Estimates for ideal, clean interfaces

Crystal	Theory	Remark	W_sep [J/m2]
Fm-3m ScS(100) on F-43m HfPdSn(110)	ML-r²SCAN+rVV10	this method failed a lab check: work of separation	1.56
cubic BaF2(111)/trigonal Li2CeP2(0001) stack	ML-r²SCAN+rVV10	-	0.91
cubic Ti3InN(111)/trigonal GaAsO4(0001) stack	ML-r²SCAN+rVV10	this method failed a lab check: work of separation	3.56
CoAl(110) on HfO2(−111) (baddeleyite type)	ML-r²SCAN+rVV10	this method failed a lab check: a work of adhesion's change between two substrates	1.25
hexagonal WSe2(0001)/monoclinic Ga4GeO8(20-1) stack	ML-r²SCAN+rVV10	-	0.29
hexagonal V2GaC(0001)/hexagonal Sc2O2S(0001) stack	ML-r²SCAN+rVV10	this method failed a lab check: work of separation	1.89
Pca21 PtGeSe(010) on Fm-3m RbH(110)	ML-r²SCAN+rVV10	-	0.35
cubic Ta(110)/orthorhombic Mg2SiO4(010) stack	ML-r²SCAN+rVV10	this method failed a lab check: work of separation	1.77
K(110) on B-terminated aluminium diboride-type MgB2(0001)	ML-r²SCAN+rVV10	this method has passed no lab check, and failed one on pairs that react	1.73
trigonal CaSb2O6(10-11)/rhombohedral KErS2(0001) stack	ML-r²SCAN+rVV10	-	0.52
tetragonal Zn3P2(100)/cubic KMgF3(100) stack	ML-r²SCAN+rVV10	-	0.49
rhombohedral GeSb2Te4(0001)/tetragonal CaZnF4(001) stack	ML-r²SCAN+rVV10	-	0.26
Pm-3m TbHg(111) on Fm-3m Co(110)	ML-r²SCAN+rVV10	-	3.37
tetragonal Pd4S(001)/monoclinic TaON(100) stack	ML-r²SCAN+rVV10	this method failed a lab check: work of separation	1.55
cubic YPd3(100)/hexagonal MoSe2(0001) stack	ML-r²SCAN+rVV10	this method failed a lab check: work of separation	1.19
cubic ZrIr3(111)/cubic Ba2MgWO6(111) stack	ML-r²SCAN+rVV10	this method failed a lab check: work of separation	1.8